Approximate values: calculated results with some random noise added.

For a bilayer with Mo₀.₇₅W₀.₂₅Te₂ on top of MoSTe, the conduction band offset ΔEc (positive if lower in the bottom layer) at the approximate r2SCAN+rVV10 with HSE06 band edges level of theory is -0.7 eV.
For a bilayer with SnSe₂ on top of ZrNI, approximate r2SCAN+rVV10 with HSE06 band edges gives the conduction band offset ΔEc (positive if lower in the bottom layer) as -1.08 eV.
With approximate r2SCAN+rVV10 with HSE06 band edges, the conduction band offset ΔEc (positive if lower in the bottom layer) for a bilayer with MoS₂ on top of phosphorene is about -0.32 eV.
We consider a bilayer with HfSe₂ on top of HfSSe, for which the approximate r2SCAN+rVV10 with HSE06 band edges conduction band offset ΔEc (positive if lower in the bottom layer) is about 0.4 eV.
Within approximate r2SCAN+rVV10 with HSE06 band edges, the conduction band offset ΔEc (positive if lower in the bottom layer) for SrFI on PtS2 comes to 1.98 eV.
With the approximate r2SCAN+rVV10 with HSE06 band edges functional, the conduction band offset ΔEc (positive if lower in the bottom layer) for a bilayer with MoTe₂ on top of BiTeI (remark: unreliable, as it has next to no gap) works out to about 1.61 eV.
The short answer is that the approximate r2SCAN+rVV10 with HSE06 band edges conduction band offset ΔEc (positive if lower in the bottom layer) for LaOCl on InOBr is about 2.21 eV.
